Estimated by a model fitted to DFT

According to estimated HSE06, Br on C's site next to interstitial vanadium (V, which isn't a vacancy) in 4H-SiC (space group P63mc) has a pairing energy ((Br_C-vanadium_i)^+2 formed from Br_C^+1 + vanadium_i^+1, > 0 is attractive) of 1.04 eV. According to ML-estimated HSE06, As at a S site paired with substitutional Se on the S sublattice in bulk 2H-MoS2 has a complex binding energy for total charge -1 of -0.07 eV. According to ML-predicted HSE06, a nearest-neighbor pair of a W_Hf substitution and a Ca_Hf substitution in HfO2 (space group Pca21) has a binding energy of the -8 complex of -1.26 eV. At the ML-predicted HSE06 level, a single Cr interstitial with a single Ga interstitial as its nearest neighbour in monoclinic Ga2O3 shows a binding energy of the neutral pair of 0.84 eV. According to ML-estimated HSE06, a B-for-Ga substitution paired with vanadium in an interstitial position in wurtzite GaN (space group P6_3mc, hexagonal) has an Eb for Fermi energy at the valence band edge (isolated defects minus complex) of 1.43 eV. According to ML-HSE06, K on the In site next to Mg at an In site in bixbyite In2O3 (space group Ia-3) has a binding energy (positive if they attract) (Fermi level at mid-gap) of 0.34 eV. According to ML-estimated HSE06, the Sc_Ga-Se_As complex in zinc-blende GaAs has a complex binding energy with E_F at mid-gap of 0.18 eV. According to surrogate HSE06, a single Cu interstitial as a nearest neighbour of a single Be interstitial in α-Al2O3 has an energy released by the reaction Be_i(+2) + Cu_i(+1) → Be_i–Cu_i(+3) of -0.4 eV. At the ML-predicted HSE06 level, a single O vacancy next to one Na atom in an interstitial position in wurtzite BeO shows a binding energy for E_F pinned at the conduction band's bottom of 2.71 eV. At the ML-estimated HSE06 level, Re substituting for Hf paired with Sc replacing a Hf atom in HfZrO4 (space group Pc) (an ordered alloy) shows a binding energy (attraction positive) for Re_Hf(-3) + Sc_Hf(-1) → Re_Hf–Sc_Hf(-4) of -0.29 eV. According to estimated HSE06, Se at a site normally held by O and the V_Si defect on neighbouring sites in α-quartz SiO2 has a binding energy of the pair in charge state -1 of 5.95 eV. According to surrogate HSE06, interstitial Na beside a Mn_i interstitial in c-BN has a pair binding energy (Mn_i(-1) + Na_i(+1) → Mn_i–Na_i(0)) of 1.71 eV. According to ML-HSE06, Nb on Si's site next to W on Si's site in Si2N2O (space group Cmc21) has a complex binding energy, Nb_Si(+1) + W_Si(0) → Nb_Si–W_Si(+1) of 0.5 eV. According to ML-predicted HSE06, a nearest-neighbor pair of a S_O substitution and aluminum substituting for zinc in wurtzite ZnO has a binding energy (positive if they attract) (Al_Zn(+1) + S_O(0) → Al_Zn–S_O(+1)) of -0.33 eV. According to ML-estimated HSE06, the 1NN complex of Sn at a site normally held by W with Ni substituting for W in bulk 2H-WSe2 has a binding energy evaluated at mid-gap of 0.01 eV. At the ML-predicted HSE06 level, Te on Ge's site next to Ti on Ge's site in α-Ge shows an energy released by the reaction Te_Ge(+2) + Ti_Ge(0) → Te_Ge–Ti_Ge(+2) of 0.27 eV.